A fitted model's guesses for possibly hypothetical materials (not simulated directly)

With ML-r²SCAN+rVV10, we obtain for low-pressure Mg₃BN₃(101̄0) covered by InSe(0001) [P6̄m2] (remark: this method failed a lab check) a W_sep of 0.37 J/m2.
With ML-r²SCAN+U, we obtain for Nb₄GaAg₃Pd₃O₁₆ (space group C2/c) an E_form of -1.89 eV atom⁻¹.
With ML-r²SCAN+rVV10 with HSE06 band edges, we obtain for CuZn(110)/wolframite-type InTaO₄(010) a barrier height Φ_Bn of 1.84 eV.
With ML-r²SCAN, we obtain for the (001) Hf₆CN surface (space group P2/m) an E_surf of 2.13 J/m2.
With ML-r²SCAN, we obtain for C10H18CdO9 (space group C2/c) a clamped-ion dielectric permittivity ε(∞) of 2.49.
With ML-GGA-PBEsol, we obtain for AgSr₄O₄F (space group I4/m) an elastic shear modulus of 37.7 GPa.
With ML-r²SCAN, we obtain for the (102) surface of Pt7AlSn2 (space group I4/mmm) an electron work function of 4.88 eV.
Calculations on a FeLu/Al₂O₃ stack with ML-r²SCAN (remark: a learned potential made the glass; this method failed a lab check) yield an effective work function of 3.40 eV.